Estimates for ideal, clean interfaces

We ran surrogate r2SCAN+rVV10 on the cubic MgPd(110)/MAX-phase Ti₂GaN(101̄0) interface and found that its work per unit area to separate the interface into two free surfaces is 1.75 J/m2.
When the tetragonal Hf₃Si₂(100)/cubic TaC(100) interface is calculated with surrogate r2SCAN+rVV10, the work per unit area to separate the interface into two free surfaces is 2.83 J/m2.
When the rhombohedral RbHoO₂(101̄4)/monoclinic YTaO₄(010) interface is calculated with surrogate r2SCAN+rVV10, the work per unit area to separate the interface into two free surfaces is 0.97 J/m2.
When the CuAu-type NbIr(100)/cubic TiRu(111) interface is calculated with surrogate r2SCAN+rVV10, the work per unit area to separate the interface into two free surfaces is 5.29 J/m2.
We ran surrogate r2SCAN+rVV10 on I41md NbP(103) on P63/mmc Ru(10-10) and found that its work per unit area to separate the interface into two free surfaces is 4.28 J/m2.
When Fd-3m ZnAl2O4(100) on P21/c NdS2(010) is calculated with surrogate r2SCAN+rVV10, the work per unit area to separate the interface into two free surfaces is 1.84 J/m2.
We ran surrogate r2SCAN+rVV10 on the orthorhombic V₃B₄(112)/hexagonal PtSb(101̄1) interface and found that its work per unit area to separate the interface into two free surfaces is 2.93 J/m2.
We ran surrogate r2SCAN+rVV10 on P4/mmm Ba2Nb5O9(001) on I-42m Cu2CdSnTe4(001) (remark: this method failed a lab check: work of separation) and found that its work per unit area to separate the interface into two free surfaces is 0.98 J/m2.
We ran surrogate r2SCAN+rVV10 on the body-centered cubic Ta(110)/tetragonal La₂Pd₂O₅(111) interface (remark: this method failed a lab check: work of separation) and found that its work per unit area to separate the interface into two free surfaces is 4.15 J/m2.
We ran surrogate r2SCAN+rVV10 on the trigonal SiTe₂(0001)/WC-type ZrTe(112̄0) interface and found that its work per unit area to separate the interface into two free surfaces is 1.8 J/m2.
When the cubic TiRu(110)/orthorhombic MoP₂(111) interface is calculated with surrogate r2SCAN+rVV10, the work per unit area to separate the interface into two free surfaces is 3.93 J/m2.
When the NaCl-type InTe(100)/rhombohedral BaSnF₆(112̄0) interface is calculated with surrogate r2SCAN+rVV10 (remark: this method failed a lab check: work of separation), the work per unit area to separate the interface into two free surfaces is 0.33 J/m2.
When the hexagonal Ho(0001)/hexagonal Y₅Ge₃(101̄0) interface is calculated with surrogate r2SCAN+rVV10, the work per unit area to separate the interface into two free surfaces is 2.49 J/m2.
We ran surrogate r2SCAN+rVV10 on brookite-type TiO₂(110) covered by Pt(001) (remark: this method failed a lab check: a work of adhesion's change between two substrates) and found that its reversible work per unit area to separate the interface into two free surfaces is 1.07 J/m2.
When P63/mmc WSe2(0001) on C2/c Nb2O5(100) is calculated with surrogate r2SCAN+rVV10, the work per unit area to separate the interface into two free surfaces is 0.38 J/m2.
When the FeB-type TiB(101)/cubic BaZrO₃(100) interface is calculated with surrogate r2SCAN+rVV10 (remark: this method failed a lab check: work of separation), the work per unit area to separate the interface into two free surfaces is 2.31 J/m2.
We ran surrogate r2SCAN+rVV10 on Pa-3 PdAs2(100) on F-43m InP(100) (remark: this method failed a lab check: work of separation) and found that its work per unit area to separate the interface into two free surfaces is 1.5 J/m2.
We ran surrogate r2SCAN+rVV10 on the tetragonal Y₂BiO₂(001)/cubic Ir(110) interface and found that its work per unit area to separate the interface into two free surfaces is 3.92 J/m2.
We ran surrogate r2SCAN+rVV10 on the trigonal Ta₂C(011̄1)/L12 ScRh₃(111) interface and found that its work per unit area to separate the interface into two free surfaces is 4.24 J/m2.
We ran surrogate r2SCAN+rVV10 on the hexagonal TaSi₂(101̄0)/trigonal BiPO₄(101̄0) interface (remark: this method failed a lab check: work of separation) and found that its work per unit area to separate the interface into two free surfaces is 1.91 J/m2.
When the cubic BaSe(100)/tetragonal CdZnTe₂(100) [zincblende (110)] interface is calculated with surrogate r2SCAN+rVV10, the work per unit area to separate the interface into two free surfaces is 0.34 J/m2.
We ran surrogate r2SCAN+rVV10 on P6222 NbGe2(10-11) on P63/mmc Os(10-11) and found that its work per unit area to separate the interface into two free surfaces is 4.98 J/m2.
When the rhombohedral RbHoO₂(101̄4)/hexagonal MoSe₂(0001) interface is calculated with surrogate r2SCAN+rVV10, the work per unit area to separate the interface into two free surfaces is 0.41 J/m2.
We ran surrogate r2SCAN+rVV10 on the tetragonal YSi₂(103)/monoclinic AlNbO₄(001) interface (remark: this method failed a lab check: work of separation) and found that its work per unit area to separate the interface into two free surfaces is 0.5 J/m2.